Estimated by a model fitted to DFT

ML-HSE run on LiTaO3 in R3c, Ca migration by the interstitial mechanism, rhombohedral, charge +2 finished: migration barrier = 1.85 eV
surrogate r²SCAN run on SiC in P63mc, In migration by the interstitial mechanism, 4H, charge 0 finished: migration barrier = 1.83 eV
ML-estimated HSE run on CaF2 in Fm-3m, I migration by the vacancy mechanism, fluorite-type, on F's site, paired with a vacancy of F, charge -1 finished: migration barrier = 2.93 eV
ML-predicted r²SCAN run on tetragonal ZrSiO4 in I4_1/amd, No. 141, Pd diffusing interstitially, zircon-type, q = +2 finished: migration barrier = 0.82 eV
surrogate HSE run on hexagonal BN in P6_3/mmc, No. 194, Re diffusing interstitially, hexagonal, q = +1 finished: migration barrier = 0.62 eV
estimated r²SCAN run on cubic InP in F-43m, No. 216, Ru diffusing interstitially, zinc-blende, q = +1 finished: migration barrier = 0.87 eV
ML-estimated r²SCAN run on ZnTe in F-43m, Sn migration by the vacancy mechanism, zinc-blende, on Zn's site, paired with a vacancy of Zn, charge 0 finished: migration barrier = 1.51 eV
ML-estimated r²SCAN run on hexagonal WSe2 in P6_3/mmc, No. 194, Ta diffusing interstitially, bulk 2H, q = +2 finished: migration barrier = 1.79 eV
estimated r²SCAN run on tetragonal ordered In0.5Ga0.5As in P-4m2, No. 115, Al diffusing interstitially, ordered zinc-blende, q = +1 finished: migration barrier = 0.94 eV
estimated HSE run on Si3N4 in P63/m, Pt migration by the interstitial mechanism, β-phase, charge +2 finished: migration barrier = 0.74 eV
ML-predicted r²SCAN run on cubic ZrN in Fm-3m, No. 225, diffusion of the Cu_N-V_N complex, rock-salt finished: migration barrier = 3.56 eV
ML-estimated r²SCAN run on monoclinic ZrO2 in P2_1/c, No. 14, diffusion of the Cl_O-V_O complex, monoclinic, q = -1 finished: migration barrier = 2.99 eV